Provenance: each value below was estimated by a machine-learned model emulating the named method, and none was calculated or measured. Some random noise has been added.

When the C_Si substitutional defect sitting between the Ti2Pd film and the Si(110) surface (remark: an idealized interface) is treated with estimated r2SCAN, the solute segregation energy (energy with the dopant at its preferred interface site less that with it in the semiconductor) is -1.57 eV.
With the estimated HSE06 functional, the pairing energy (isolated neutral defects minus neutral pair, positive if bound) for Cl on the O sublattice and F at an interstitial site on neighbouring sites in bixbyite Sc2O3 works out to 4.2 eV.
The estimated HSE06 data give the neutral complex binding energy for the 1NN complex of Ge at a site normally held by Mo with Ru substituting for Mo in monolayer MoSe2 as 1.0 eV.
The binding energy of the added interstitial obtained with estimated HSE06 for the Fe_i defect added to the SbV cluster in Ge (remark: all defects neutral) is 3.7 eV.
If you need the work of separation (relaxed separated slabs minus the joined interface, per unit area, with the impurity on its preferred side) for the interface between Pt(111) and delafossite-type PtCoO2(01-12) containing C at 0.80 monolayer coverage (remark: this method has passed no lab check, and failed one on pairs that react), estimated r2SCAN+rVV10 gives 1.81 J/m2.
Note on H at a site normally held by O paired with F at an interstitial site at nearest-neighbour distance in orthorhombic Si2N2O: pair binding energy (neutral charge states, negative if unbound) with estimated HSE06 is 2.59 eV.
